Machine-learning estimates, not calculations

hexagonal Ti(10-10)/cubic CoO(100)
functional: ML-estimated r2SCAN+rVV10
remark: this method failed a lab check: work of separation
work of separation per unit area: 2.8 J/m2

rhombohedral GaBO3(10-14)/cubic KBr(100)
functional: ML-estimated r2SCAN+rVV10
work of separation per unit area: 0.4 J/m2